Output of a DFT surrogate (not first-principles results):

the Hf3ZrO2N4(111) surface in Ibca was studied in ML-DFT (r2SCAN), where its ionization potential equals 5.29 eV. Within ML-r²SCAN+rVV10, the Rb2Fe5Ru3N8O12(102) surface in I-4 is found to have an ionization potential of 4.07 eV.